Machine-learning estimates, not calculations

According to ML-predicted HSE06, a nearest-neighbor pair of a K_i interstitial and P on the Hf site in monoclinic HfO2 (remark: shallow levels aren't counted) has a thermodynamic +2/0 level above the valence band of 3.81 eV. At the ML-estimated HSE06 level, the C_O substitutional defect adjacent to interstitial Co in HfZrO4 (space group Pc) (an ordered alloy) (remark: shallow levels aren't counted) shows a 0/-1 level, VBM-referenced of 3.31 eV.